Rough figures, taken from calculations and perturbed at random

approximate r2SCAN run on cubic aluminium (space group Fm-3m, #225), vacancy-assisted diffusion of substitutional germanium on aluminum sites, fcc finished: migration barrier (in all three dimensions) = 0.68 eV
approximate r2SCAN run on cubic ordered Si0.5Ge0.5 (space group F-43m, #216), indium diffusing interstitially, ordered zinc-blende, q = +1 (remark: In r2SCAN the search met a form with two or more host atoms on other elements' sites, 1.3 eV under the path's top) finished: migration barrier (in all three dimensions) = 1.69 eV
approximate HSE06 run on cubic carbon (space group Fd-3m, #227), potassium diffusing interstitially, diamond-cubic, q = +1 finished: migration barrier (in all three dimensions) = 2.36 eV
approximate r2SCAN run on ZnTe (space group F-43m), Li migration by the vacancy mechanism, zinc-blende, on Zn's site, paired with a vacancy of Zn, charge -3 (remark: The guest and the vacancy have formal charges of one sign, so they may repel, and be kept together only by the definition) finished: migration barrier (in all three dimensions) = 1.28 eV
approximate r2SCAN run on tetragonal tin(II) oxide (space group P4/nmm, #129), argon diffusing interstitially, tetragonal, q = 0 (remark: The lowest form's or the saddle's largest moves, in the smaller cell and then in HSE06, add up to over 0.8 Å, so HSE06's value is less sure) finished: migration barrier (within the (0 0 1) plane) = 0.46 eV
approximate r2SCAN run on rhombohedral yttrium oxide fluoride (space group R-3m, #166), hafnium diffusing interstitially, rhombohedral, q = +2, unpaired electrons: 2 (remark: If the spin changes on the way, to 0 unpaired electrons, the barrier in r2SCAN could be as low as 3.91 eV) finished: migration barrier (within the (0 0 1) plane) = 4.03 eV
approximate r2SCAN run on hexagonal beryllium monoxide (space group P63mc, #186), titanium diffusing interstitially, wurtzite, q = +4 (remark: In r2SCAN another form that isn't compact lies up to 0.1 eV below the one that the barrier counts from) finished: migration barrier (within the (0 0 1) plane) = 1.95 eV
approximate r2SCAN run on cubic gallium monophosphide (space group F-43m, #216), sodium diffusing interstitially, zinc-blende, q = +1 finished: migration barrier (in all three dimensions) = 1.47 eV
approximate r2SCAN run on hexagonal tungsten(IV) selenide (space group P63/mmc, #194), helium diffusing interstitially, bulk 2H, q = 0 finished: migration barrier (within the (0 0 1) plane) = 0.83 eV
approximate r2SCAN run on GaAs (space group F-43m), Si migration by the vacancy mechanism, zinc-blende, on Ga's site, paired with a vacancy of Ga, charge -2 finished: migration barrier (in all three dimensions) = 1.89 eV
approximate r2SCAN run on trigonal germanium(IV) oxide (space group P3121, #152), vacancy-assisted diffusion of substitutional sulfur on oxygen sites, α-quartz, q = 0 (remark: The program warned of excitonic_instability at the lowest form or on the highest hop, so an electronic state may not be the lowest; At the highest saddle the closed shell isn't the lowest electronic state) finished: migration barrier (along [0 0 1]) = 3.3 eV
approximate r2SCAN run on cubic diindium trioxide (space group Ia-3, #206), arsenic diffusing interstitially, bixbyite, q = +5 (remark: r2SCAN's barrier changed by -0.31 eV from the smaller supercell to the larger, so it may not be converged in the cell's size; In r2SCAN a form with the displaced host atom further from the guest, or the host further rearranged, lies up to 0.2 eV below the lowest compact form) finished: migration barrier (in all three dimensions) = 1.31 eV
approximate r2SCAN run on hexagonal zinc monoxide (space group P63mc, #186), tin diffusing interstitially, wurtzite, q = +2 finished: migration barrier (within the (0 0 1) plane) = 1.05 eV
approximate r2SCAN run on Al2O3 (space group R-3c), Cu migration by the interstitial mechanism, corundum, charge +2, unpaired electrons: 1 finished: migration barrier (in all three dimensions) = 2.01 eV
approximate HSE06 run on monoclinic indium gallium zinc oxide (space group P2/m, #10), manganese diffusing interstitially, ordered crystalline, q = +2, unpaired electrons: 5 (remark: In r2SCAN a form with the displaced host atom further from the guest, or the host further rearranged, lies up to 0.4 eV below the lowest compact form) finished: migration barrier (along [0 1 0]) = 0.64 eV
approximate HSE06 run on monoclinic ordered Hf0.5Zr0.5O2 (space group Pc, #7), argon diffusing interstitially, ordered ferroelectric, q = 0 (remark: r2SCAN's barrier changed by -0.35 eV from the smaller supercell to the larger, so it may not be converged in the cell's size) finished: migration barrier (along [0 0 1]) = 1.47 eV
approximate r2SCAN run on rhombohedral lanthanum aluminium oxide (space group R-3c, #167), antimony diffusing interstitially, rhombohedral, q = +3 finished: migration barrier (in all three dimensions) = 1.62 eV
approximate r2SCAN run on HfO2 (space group Pca21), B migration by the interstitial mechanism, polar orthorhombic, charge +3 finished: migration barrier (along [0 0 1]) = 0.61 eV
approximate HSE06 run on rhombohedral lithium metatantalate (space group R3c, #161), iron diffusing interstitially, rhombohedral, q = +3, unpaired electrons: 5 (remark: If the spin changes on the way, to 3 unpaired electrons, the barrier in r2SCAN could be as low as 2.51 eV) finished: migration barrier (in all three dimensions) = 2.82 eV
approximate r2SCAN run on cubic germanium (space group Fd-3m, #227), molybdenum diffusing interstitially, diamond-cubic, q = 0 (remark: At the highest saddle the closed shell isn't the lowest electronic state; If the spin changes on the way, to 2 unpaired electrons, the barrier in r2SCAN in the smaller cell could be as low as 0.80 eV; If the spin changes on the way, to 4 unpaired electrons, the barrier in r2SCAN could be as low as 0.80 eV; If the spin changes on the way, to 4 unpaired electrons, the barrier in HSE06 could be as low as 0.87 eV) finished: migration barrier (in all three dimensions) = 0.96 eV
approximate HSE06 run on Y2O3 (space group Ia-3), Fe migration by the interstitial mechanism, bixbyite, charge 0, unpaired electrons: 2 finished: migration barrier (in all three dimensions) = 1.16 eV
approximate r2SCAN run on cubic gallium(III) antimonide (space group F-43m, #216), bromine diffusing interstitially, zinc-blende, q = +1 (remark: The final single points moved r2SCAN's barrier by -0.14 eV, so it depends on the k-points, or on which electronic state a run finds) finished: migration barrier (in all three dimensions) = 1.64 eV
approximate r2SCAN run on cubic scandium sesquioxide (space group Ia-3, #206), hafnium diffusing interstitially, bixbyite, q = +4 (remark: In r2SCAN another form that isn't compact lies up to 0.1 eV below the one that the barrier counts from) finished: migration barrier (in all three dimensions) = 2.93 eV
approximate r2SCAN run on SrTiO3 (space group I4/mcm), Ta migration by the interstitial mechanism, tetragonal, charge +5 finished: migration barrier (in all three dimensions) = 3.39 eV